Throughout this document, values are a machine-learned model's estimates of what the named functional would produce, not calculations or measurements. Some random noise has been added.

Modelling sulfur occupying one Si site at the silicon(001) face beneath a layer of a-Ga₂O₃ (remark: an idealized interface; a learned potential made the glass) with surrogate DFT (r2SCAN), one finds that the segregation energy (negative when the best interface site is more stable than a site inside the semiconductor) is about -1.42 eV.
Surrogate DFT (r2SCAN) puts the interfacial segregation energy for the hafnium interstitial at the junction of a-Sc₀.₆La₀.₄O₁.₅ and silicon(001) (remark: an idealized interface; a learned potential made the glass) at -5.85 eV.
The surrogate DFT (r2SCAN) number for the bulk-to-interface transfer energy (dopant energy at the best interface site minus that in the semiconductor) of silicon substituting for Ge at the plane of contact between C₄₉-TiSi₂ and germanium(111) (remark: an idealized interface) is 0.2 eV.
Our surrogate DFT (r2SCAN) estimate of the dopant segregation energy for HfGe on silicon(001) with the molybdenum interstitial at the interface (remark: an idealized interface) is about -4.0 eV.
The surrogate DFT (r2SCAN) number for the interface segregation energy (lowest-energy interface site minus semiconductor bulk site) of magnesium on the Ge sublattice at the junction of titanium disilicide (C54) and germanium(001) (remark: an idealized interface) is -1.7 eV.
Property: segregation energy per atom (most stable interface position minus a position inside the semiconductor); system: MgPd on silicon(111) with sulfur substituting for Si at the interface (remark: an idealized interface); surrogate DFT (r2SCAN) value: -1.6 eV.
With the surrogate DFT (r2SCAN) functional, the energy of segregation (dopant at the optimal interface site minus dopant in the semiconductor) for one zirconium atom in an interstitial position at the plane of contact between Pd₅In₃ (relaxed from COD 1539292) and silicon(111) (remark: an idealized interface) works out to about -2.43 eV.
[surrogate DFT (r2SCAN)] The segregation energy per dopant atom for an interstitial silver atom at the interface of trimolybdenum silicide on silicon(110) (remark: an idealized interface) is about -2.19 eV.
The surrogate DFT (r2SCAN) number for the dopant segregation energy (positive if the dopant prefers the semiconductor interior to every interface site) of the Ti_i defect at the junction of a-Ta₀.₇La₀.₃O₂.₂ and silicon(001) (remark: an idealized interface; a learned potential made the glass) is about -1.1 eV.
The value we adopt for the surrogate DFT (r2SCAN) bulk-to-interface transfer energy (dopant energy at the best interface site minus that in the semiconductor) of substitutional tin at the interface of silicon(111) with an overlayer of titanium carbide (rock salt) (remark: an idealized interface) is about -0.8 eV.
Entry for a single vanadium interstitial sitting between the aluminum film and the SiGe(110) surface (remark: an idealized interface): surrogate DFT (r2SCAN) bulk-to-interface segregation energy = -2.89 eV.
The surrogate DFT (r2SCAN) value of the interface segregation energy for an interstitial platinum atom located at the SiGe(001)/a-SrO boundary (remark: an idealized interface; a learned potential made the glass) is about -1.4 eV.
In the case of arsenic substituting for Si in the interfacial region of platinum/SiGe(001) (remark: an idealized interface), the segregation energy (dopant energy at the best interface site minus that inside the semiconductor) from surrogate DFT (r2SCAN) is about -1.1 eV.
The predicted segregation energy (best interface site versus semiconductor bulk, negative values favour pile-up) for a substitutional magnesium atom in the interfacial region of a-TiO₂/silicon(001) (remark: an idealized interface; a learned potential made the glass), using surrogate DFT (r2SCAN), is -2.50 eV.
Result for the a-TaYO₄/silicon(001) interface with an interstitial cobalt atom (remark: an idealized interface; a learned potential made the glass), surrogate DFT (r2SCAN) level, segregation energy (final minus initial energy as the dopant leaves the semiconductor interior for the best interface site): about -0.1 eV.
This section concerns the Cl_i defect at the junction of Ir₂Si and germanium(001) (remark: an idealized interface), whose minimum segregation energy (interface minus semiconductor interior, at the most favourable site) in surrogate DFT (r2SCAN) is about -1.57 eV.
With exchange and correlation described by surrogate DFT (r2SCAN), the interface segregation energy (lowest-energy interface site minus semiconductor bulk site) for the hafnium nitride/silicon(111) interface with an interstitial nickel atom (remark: an idealized interface) is -1.3 eV.
Turning to niobium at an interstitial site at the interface that germanium(110) forms with Zr₅Si₃ (remark: an idealized interface), the surrogate DFT (r2SCAN) best-site segregation energy (interface minus semiconductor interior) amounts to -4.0 eV.
